Compound & Space group & Case & Method & Remark & Result \\
\hline
KTa0.25Nb0.75O3/KTaO3 heterojunction on a (001) SrTiO3 substrate & - & - & an ML model of a dielectric-dependent hybrid + spin-orbit coupling & this method failed a lab check & CBM of the second layer relative to the first layer 0.60 eV \\
cubic Sc2Sn2O7 & Fd-3m & - & ML-r2SCAN, without spin-orbit coupling & - & average electron effective mass 0.53 m₀ \\
Ge-doped Ni at 700 K & - & - & ML-r2SCAN & - & free energy of grain boundary segregation -0.37 eV \\
Pd (111)–TiO2 (001) (brookite structure) interface & - & - & ML-r2SCAN+rVV10 with HSE06 band edges & - & n-type barrier height 1.07 eV \\
orthorhombic Tl6Ti2O6S & Pmmn & - & ML-r2SCAN+rVV10 & - & estimated bandgap 1.63 eV \\
Dy15Tl9CuNi12Pt3 & P4/mmm & neutral Pt vacancy, Pt-rich & ML-r2SCAN & - & formation enthalpy 2.08 eV \\
MnSn2O6 & P42/mnm & - & ML-r2SCAN+U & without LO-TO splitting & ω_max(Γ) 782 1/cm \\
amorphous germanium-antimony-tellurium (5 at.% Ge, 14 at.% Sb and 81 at.% Te) & - & - & an ML model of a learned potential & - & density ρ 5.91 g/cm^3 \\